Machine-learning estimates, not calculations

According to surrogate HSE06, N on O's site next to interstitial vanadium (V, which isn't a vacancy) in bixbyite In2O3 in Ia-3 (remark: shallow levels aren't counted) has a (5+/4+) thermodynamic transition level above the valence band edge of 0.41 eV.
At the ML-estimated HSE06 level, interstitial K next to interstitial Na in h-BN in P63/mmc (remark: shallow levels aren't counted) shows a (2+/0) thermodynamic transition level above the valence band edge of 3.54 eV.
According to estimated HSE06, the Ba_Ge-Clᵢ associate in tetragonal GeO₂ (remark: shallow levels aren't counted) has a (2+/+) thermodynamic transition level above the valence band edge of 0.3 eV.
According to estimated HSE06, the N_O-S_O associate in cubic Sc₂O₃ (remark: shallow levels aren't counted) has a (3+/+) thermodynamic transition level above the valence band edge of 1.99 eV.